Approximate values from a learned model (not first-principles results):

## Tl2SnP2S6 (P-6m2, #187), (10-12) surface plane, from the bulk band edges
ML-r²SCAN+rVV10 results
VBM depth below vacuum: 5.5 eV

## ordered Fr2K0.5Li0.5H3 (C2/c, #15), (001) surface plane, from the bulk band edges
ML-DFT (r2SCAN) results
VBM depth below vacuum: 3.2 eV

## SrGeTeO6 (P-31c, #163), (10-12) surface plane, from the bulk band edges
ML-hybrid DFT (HSE06) results
VBM depth below vacuum: 8.7 eV

## Ac3AlO6 (Cmc2_1, #36), (130) surface plane, from the bulk band edges
ML-DFT (r2SCAN) results
VBM depth below vacuum: 4.6 eV